Machine-learned estimates follow: all values approximate what the named method would give, and none is a calculation or measurement. Some random noise has been added.

In ML-predicted r2SCAN, the minimum segregation energy (interface minus semiconductor interior, at the most favourable site) associated with a single N interstitial at an interface site in the Y5Ge3 (Mn5Si3 type)/Si(111) stack (remark: an idealized interface) is -2.8 eV.
Entry for the H interstitial at the TaGe2/Si(110) interface (remark: an idealized interface): ML-predicted r2SCAN interface segregation energy (lowest-energy interface site minus semiconductor bulk site) = -1.7 eV.
What does ML-predicted r2SCAN give for the dopant segregation energy of a single Au interstitial at the interface between WGe2 and Ge(111) (remark: an idealized interface)? -1.5 eV.
ML-predicted r2SCAN dopant segregation energy (positive if the dopant prefers the semiconductor interior to every interface site) for C on the Si sublattice at the plane of contact between Zn and Si(111) (remark: an idealized interface): -0.21 eV.
Checked the ML-predicted r2SCAN interfacial dopant segregation energy for an interstitial Ru atom at the Ga (α-gallium)/Si(110) interface (remark: an idealized interface) and got -2.3 eV.
The short answer is that the ML-predicted r2SCAN segregation energy (final minus initial energy as the dopant leaves the semiconductor interior for the best interface site) for Bi occupying one Si site at the buried interface of TaV2 (relaxed from COD 1527465)-covered Si(110) (remark: an idealized interface) is -0.8 eV.
In this work, the interface segregation energy for As on the Si sublattice sitting between the YH2 (relaxed from COD 9009050) film and the Si(001) surface (remark: an idealized interface) at the ML-predicted r2SCAN level is about -1.3 eV.
The ML-predicted r2SCAN data give the interface segregation energy (referenced to the dopant inside the semiconductor, negative if the best interface site attracts it) for the W interstitial in the interfacial region of NiSb/Ge(001) (remark: an idealized interface) as -3.03 eV.
The ML-predicted r2SCAN data give the segregation energy (minimum dopant energy over interface sites minus its energy within the semiconductor) for a single Be atom replacing Si at the interface of Si(111) with an overlayer of Zr5Ge3 (remark: an idealized interface) as -1.57 eV.
At the ML-predicted r2SCAN level, the dopant segregation energy (positive if the dopant prefers the semiconductor interior to every interface site) for one Cl atom in an interstitial position at the WNi4 (relaxed from COD 1523560)/Si(001) interface (remark: an idealized interface) is -3.34 eV.
Modelling a single Ag interstitial at an interface site in the amorphous PrYO3/Ge(001) stack (remark: an idealized interface; a learned potential made the glass) with ML-predicted r2SCAN, one finds that the bulk-to-interface transfer energy (dopant energy at the best interface site minus that in the semiconductor) is -0.9 eV.
Question: For the Cr_i defect at the interface that Si(001) forms with Zr2Cu (remark: an idealized interface), what is the segregation energy (final minus initial energy as the dopant leaves the semiconductor interior for the best interface site) in ML-predicted r2SCAN? Answer: -2.16 eV.
ML-predicted r2SCAN puts the interface segregation energy for Cu at an interstitial site placed at the amorphous PrYO3-on-Ge(001) interface (remark: an idealized interface; a learned potential made the glass) at -1.13 eV.
With the ML-predicted r2SCAN functional, the interface segregation energy (referenced to the dopant inside the semiconductor, negative if the best interface site attracts it) for Ni at an interstitial site at the interface of Si(110) with an overlayer of ScCo (remark: an idealized interface) works out to -1.4 eV.
The segregation energy per dopant atom obtained with ML-predicted r2SCAN for the Rh2Si/SiGe(001) interface with Na at an interstitial site (remark: an idealized interface) is -2.2 eV.
What does ML-predicted r2SCAN give for the best-site segregation energy of a substitutional Ga atom at the junction of La and Si(111) (remark: an idealized interface)? -0.8 eV.
We report the ML-predicted r2SCAN segregation energy (energy change on moving the dopant from inside the semiconductor to its most stable interface site) for one S atom in an interstitial position where NiSi (MnP type) meets SiGe(001) (remark: an idealized interface) as about -2.7 eV.
ML-predicted r2SCAN predicts the segregation energy (best interface site versus semiconductor bulk, negative values favour pile-up) for Zn occupying one Si site at the plane of contact between LaSi2 and SiGe(110) (remark: an idealized interface) to be -1.3 eV.
